At the ML-r²SCAN level, the (011) Zr3SiC surface [#63] shows a tensile surface stress averaged over directions of 1.56 N/m.